ML estimates for known or invented materials (not simulated directly)

crystal  symmetry  case  functional  heat of solution from its element [eV]
body-centered tetragonal In  -  Mg as a dilute alloying solute  ML-r2SCAN meta-GGA  0.0
rhombohedral Sb  R-3m, rhombohedral  Sn as a dilute alloying solute  ML-r2SCAN+rVV10  0.1